Learned estimates of DFT results for real and hypothetical materials (not first-principles results).

Formula, Space group, Case, Functional, Remark, Result
CsNaPdF5, I-42m, -, ML-DFT-r2SCAN, -, electronic part of the relative permittivity (εel) 2.97
Al in Ru at 750 K, -, -, ML-DFT-r2SCAN, -, free energy of solute segregation to grain boundaries -0.36 eV
ThN(100)/LaH2(111) interface, -, -, ML-r2SCAN+rVV10, this method failed a lab check, interface separation energy 1.34 J m-2
"Mg3Mo gate on amorphous ZrO2, interfacial oxygen 2 nm⁻²", -, -, ML-DFT-r2SCAN, a learned potential made the glass, work of separation with slabs frozen at the interface geometry 2.82 J m-2
Ni56W32N12 glass (at.%), -, -, ML-DFT-r2SCAN, a learned potential made the glass, per-atom formation energy 0.10 eV/atom
CrPd4Cu, Pmmm, -, ML-DFT-r2SCAN, -, E_f -0.11 eV/atom
La3LuTh4TcN10, P-3m1, -, ML-DFT-r2SCAN, -, G-modulus 78 GPa
"β-AlGaO3/β-Al0.5In0.25Ga1.25O3, coherently strained to (−201)-oriented β-Al1.25In0.5Ga0.25O3", -, -, an ML model of a dielectric-dependent hybrid with spin–orbit coupling, this method failed a lab check, valence-band edge of the first layer above that of the second layer -0.31 eV
Li4Hf3S8, R-3m, -, ML-DFT-r2SCAN, without LO-TO splitting, top zone-centre optical mode 387 cm-1
"R-3m Sb2Te3(0001) on P-3m1 Ag2BaS2(0001), fit 2", -, -, ML-r2SCAN+rVV10 with HSE06 band edges, -, valence-band edge of the film above that of the substrate 0.33 eV
Ca2Zn3S4O6, Pa-3, O vacancy, ML-r2SCAN with HSE06 band edges, further charges may be stable, trap level Et − Ev (0/−) 3.52 eV
Zr6Nb4Ge5, P42/mcm, "Ge and Zr on each other's sites, charge: 0", ML-DFT-r2SCAN, -, energy cost of swapping two nearby atoms 3.16 eV
CdSnP2, I-42d, "Li on Cd's site, in the growth that favours it most", ML-r2SCAN+rVV10 with HSE06 band edges, further charges may be stable, energy of defect formation with the Fermi level at the gap centre 0.58 eV
"(Ti,La)Ox-inserted amorphous SiO2/HfO2 (inserted cations: 75% Ti, 25% La)", -, -, ML-DFT-r2SCAN, a learned potential made the glass; this method failed a lab check; the HfO2 is largely crystalline, ΔVt -0.219 V
Hf2ZrB3, Immm, -, "ML-r2SCAN, quasi-harmonic to first order", -, average linear CTE at 300 K (r2SCAN) 5.8 10⁻⁶/K
CuBiO2, I-42d, interstitial H atom, ML-DFT-HSE06, further charges may be stable, trap level Et − Ev (0/−) 1.21 eV
body-centered cubic Nb, -, dilute Rh solute, ML-DFT-r2SCAN, -, enthalpy of solution from the pure element -1.41 eV
V6MoGe, Cmmm, -, ML-DFT-r2SCAN, -, E_f -0.19 eV/atom
Si0.69Sr0.31O1.426N0.176 glass, -, -, ML-DFT-r2SCAN, a learned potential made the glass, ΔE_form -2.82 eV/atom
P63mc ZnO(11-20) on Pnma Sb2S3(100), -, -, ML-r2SCAN+rVV10 with HSE06 band edges, -, valence-band edge of the film above that of the substrate -1.28 eV
Mo2B on AlSb(110), -, -, ML-DFT-r2SCAN, -, interface energy 1.48 J m-2
Sr2Zn6Sn, C2/m, -, ML-DFT-HSE06, -, estimated E_gap 0.00 eV
Zr9Ta3Tl8C16, R-3m, -, ML-DFT-r2SCAN, -, E_f -0.49 eV/atom
"Ga0.875Al0.125As/AlSb0.8125As0.1875, coherently strained to (001)-oriented InP", -, -, ML-HSE06 with spin–orbit coupling, this method failed a lab check, conduction-band edge of the second layer above that of the first layer 0.56 eV
Ni(HF2)3, P-1, -, ML-DFT-HSE06, -, electronic part of the relative permittivity (εel) 2.15
(ZrO2)0.96(SrO)0.04 glass, -, -, ML-DFT-r2SCAN, a learned potential made the glass, ε(0) 23.6
tetragonal BaTiO3(110)/ZnAs2(100) interface, -, -, ML-r2SCAN+rVV10 with HSE06 band edges, -, valence-band edge of the film above that of the substrate -3.24 eV
Ni3BBrO8, R-3m, -, ML-r2SCAN+U, without LO-TO splitting, top zone-centre optical mode 1071 cm-1
"(Li,V)Ox-inserted amorphous SiO2/HfO2 (inserted cations: 50% Li, 50% V)", -, -, ML-DFT-r2SCAN, a learned potential made the glass; this method failed a lab check; the HfO2 is largely crystalline, ΔVt -0.723 V
"GaSb/Al0.9375Ga0.0625As0.5Sb0.5, coherently strained to (001)-oriented In0.25Al0.75Sb", -, -, ML-HSE06 with spin–orbit coupling, this method failed a lab check, conduction-band edge of the second layer above that of the first layer 0.20 eV
RaSrZn2O2Te2, P1, -, ML-DFT-r2SCAN, -, electronic part of the relative permittivity (εel) 5.43
Au2NiCO6, Ibca, (110) surface, ML-r2SCAN+U, -, surface energy γ 0.55 J m-2